Properties predicted by machine learning for real and hypothetical materials.

According to ML-r2SCAN+U, Hf2BiSb3O8F4 (space group Pnma) (remark: without LO-TO splitting) has a highest zone-center phonon frequency of 816 cm-1.

At the ML-PBE0 level, NaZnSiO3(OH) (space group P212121) (remark: without LO-TO splitting) shows a highest zone-center phonon frequency of 3033 cm-1.

At the ML-DFT (r2SCAN) level, NaCaP (space group F-43m) (remark: without LO-TO splitting) shows a highest zone-center phonon frequency of 238 cm-1.

According to ML-hybrid DFT (HSE06), Sc2Nb2Sb24SO43 (space group R3) (remark: without LO-TO splitting) has a highest zone-center phonon frequency of 877 cm-1.

At the ML-DFT (r2SCAN) level, LaNi2Si2 (space group I4/mmm) (remark: without LO-TO splitting) shows a highest zone-center phonon frequency of 341 cm-1.

According to ML-hybrid DFT (HSE06), ordered Na1.5Li0.5PdC4 (space group Pm) (remark: without LO-TO splitting) has a highest zone-center phonon frequency of 2142 cm-1.

At the ML-r2SCAN+U level, BiY2CuO6 (space group P-1) (remark: without LO-TO splitting) shows a highest zone-center phonon frequency of 619 cm-1.

According to ML-r2SCAN+U, Hf14O15 (space group P-1) (remark: without LO-TO splitting) has a highest zone-center phonon frequency of 605 cm-1.